| Compound | Method | Remark | Electron barrier [eV] |
|---|---|---|---|
| NiAl(110)/Mg2NF(001) | ML-r²SCAN+rVV10 with HSE06 band edges | this method failed a lab check | 1.7 |
| V2AlC(0001)/MgO2H2(0001), lattice match 2 | ML-r²SCAN+rVV10 with HSE06 band edges | this method failed a lab check | 2.8 |